Surrogate-model predictions

crystal	case	method	remark	transition level ε(+2/+1) measured from the VBM [eV]
monoclinic HfO2	vacancy-Cu pair (V_Hf–Cu_i)	surrogate HSE06	shallow levels aren't counted	0.94